Please note that all values here are machine-learned estimates of the indicated method's results, not actual calculations or measurements. Some random noise has been added.

In this work, the total binding energy (energy released on assembling the neutral cluster from isolated neutral defects) for a vacancy decorated with two Bi and one As on adjacent substitutional sites in diamond-cubic Ge (Fd-3m) at the estimated hybrid DFT (HSE06) level is 4.94 eV.
The short answer is that the estimated hybrid DFT (HSE06) association energy for neutral pair from neutral constituents (positive if bound) for the Fe–Ag complex (Fe_i–Ag_Ga) in GaN (gallium(III) nitride) is 3.8 eV.
Method: estimated hybrid DFT (HSE06); property: attachment energy (one extra neutral interstitial joining a neutral cluster, positive if bound); structure: the Zr interstitial trapped by a single Mg4V defect in α-germanium; value: about 1.5 eV.
The short answer is that the estimated hybrid DFT (HSE06) association energy (energy cost of separating the pair) for neutral defects for Se on the Sb site complexed with a Zr interstitial defect in gallium antimonide is about 0.5 eV.
We consider a vacancy of O next to interstitial Ni in ceria (CeO2) (Fm-3m), for which the estimated hybrid DFT (HSE06) pairing energy (positive = bound) for neutral defects is about 1.12 eV.
Estimated hybrid DFT (HSE06) | a monovacancy with three Se and one Te substituted in its first shell in diamond-cubic germanium (remark: all defects neutral) | overall binding energy | about 8.74 eV
The table lists the estimated hybrid DFT (HSE06) binding energy (positive if bound) for neutral defects for Va_S-Na_i in zinc blende ZnS as 2.4 eV.
For interstitial Sc at the interface of Ge(001) with an overlayer of YGa₆ (remark: an idealized interface), the segregation energy per dopant atom expected from estimated DFT (r2SCAN) is -1.42 eV.
The estimated r2SCAN+rVV10 data give the interfacial work of separation for rutile-type MgF₂(101) covered first with N at a dose of 3.9e14 cm^-2 and then with CuPd(110) (remark: this method failed a lab check: a work of adhesion's change between two substrates) as 0.49 J m-2.
For the relaxed work of separation of an interface holding 14.0 O atoms per square nanometre between Pd(111) and rutile-type SnO₂(110) (remark: this method failed a lab check: a work of adhesion's change between two substrates), estimated r2SCAN+rVV10 yields 0.92 J m-2.
For reference, the estimated r2SCAN+rVV10 work of separation after relaxation for the Ag(111)/Al₂O₃(0001) (corundum type) junction incorporating 4.4 atoms/nm² of F (remark: this method failed a lab check: a work of adhesion's change between two substrates) is about 1.4 J m-2.
At the estimated hybrid DFT (HSE06) level, the complex binding energy (neutral defects, > 0 is attractive) for Si<sub>O</sub>-Cl<sub>O</sub> in antiferrodistortive SrTiO<sub>3</sub> is about 1.1 eV.
The predicted best-site segregation energy for a substitutional Be atom at the boundary between Ge(110) and a film of Li (bcc) (remark: an idealized interface), using estimated DFT (r2SCAN), is -1.7 eV.
In estimated hybrid DFT (HSE06), the association energy (positive if bound) for neutral pair from neutral constituents associated with interstitial Ag next to interstitial Nb in zinc-blende GaAs (F-43m) is about 0.5 eV.
For an overlayer of Ir(111) on V-terminated aluminium diboride-type VB₂(0001) with F at a coverage of 1/4 ML at the buried interface (remark: this method has passed no lab check, and failed one on pairs that react), estimated r2SCAN+rVV10 gives the relaxed separation work (lower of the values for leaving the impurity on the film or on the substrate) as about 3.42 J m-2.
